# Predictions of a model fitted to DFT for possibly hypothetical materials (not simulated directly)

Task: estimate the ML-r²SCAN+rVV10 result for Al(001) bonded to Hf-terminated HfB2(0001) (aluminium diboride type) (remark: this method failed a lab check).
Answer: W_sep 3.95 J/m2